Estimates, from a fitted model

# ML-estimated band gap [electronvolts]; ML-estimated high-frequency dielectric constant
K2Ba3Al4Te4S6, 2.99 4.75
Li2Y2SnS6, 2.45 5.4
Mo0.69W0.31O1.31Se0.69, 1.30 9.0
Sr2SmInTe5, 1.40 7.6
Cs2TaCuSe4, 2.35 4.41
Ca3Re2B2H26, 4.12 3.54
CdCu2Sn5Se10S2, 1.08 9.2
BaCs2SiS4, 4.10 3.82
Ga0.48In1.52S3, 2.52 5.7
V5Cd8Se15F, 1.12 8.3
TiSO, 1.18 9.4
Sr2In2Se5, 2.17 5.9
NaEu3Mg4H15, 2.28 4.60
Cd0.05Ga0.93Sb0.95Te0.07, 0.73 14.2
LaMn0.99Ni0.01AsO, 1.02 8.1
tetragonal Si3Ni0.7P4Pt0.3 (space group I-42m, no. 121), 0.88 15.2
cubic Cd0.06Ca0.94O (space group Fm-3m, no. 225), 6.21 3.48
Mo0.7W0.3S2, 1.99 11.9
K2ZnGe3Se8, 2.31 5.4
Na2VCu2S4, 1.57 5.4
GaSb0.99N0.01, 0.59 14.5
cubic AgNbWO6 (space group Fd-3m, no. 227), 3.10 5.1
Si0.96Sn0.04, 0.99 12.1
AgInTe2O6, 3.43 4.37
SrMnSe0.18O2.82, 1.68 5.1
CoGeP6, 0.67 17.9
ErBr2.94I0.06, 4.76 3.48
AgB6In2NaS13, 2.44 4.99
Sc2FeO4, 2.82 3.99
Ca0.5Sn0.5S, 1.58 8.4
Ba3AlS3.88Se0.12Cl, 3.93 4.33
RbZnCl3, 6.17 2.62